crystal  method  rigid work of separation [J m-2]
ML HfSe₂/Ni(111) interface  ML-r²SCAN+rVV10  1.13
monolayer Sb2Te3 on Ta2Se  ML-r²SCAN+rVV10  0.31
ML HfSe₂/Ti₂CCl₂ interface  ML-r²SCAN+rVV10  0.24
ML MoSe₂/Bi(0001) interface  ML-r²SCAN+rVV10  0.29
ML HfS₂/Au(110) interface  ML-r²SCAN+rVV10  0.72
ML TiS₃/Rh(110) interface  ML-r²SCAN+rVV10  3.07
ML HfS₂/Hf(0001) interface  ML-r²SCAN+rVV10  2.71
ML h-BN/Cd(101̄0) interface  ML-r²SCAN+rVV10  0.31
ML WS₂/Cd(0001) interface  ML-r²SCAN+rVV10  0.44
ML SnS₂/Ti₂CCl₂ interface  ML-r²SCAN+rVV10  0.23
ML α-In₂Se₃ (tetrahedral In down)/PtTe interface  ML-r²SCAN+rVV10  0.30
ML MoTe₂/Bi(0001) interface  ML-r²SCAN+rVV10  0.30
ML h-BN/Ru(0001) interface  ML-r²SCAN+rVV10  0.46
ML TiS₃/Zn(0001) interface  ML-r²SCAN+rVV10  0.50
ML ZrS₃/IrO₂(110) interface  ML-r²SCAN+rVV10  0.80
ML GaSe/ZrSiS interface  ML-r²SCAN+rVV10  0.27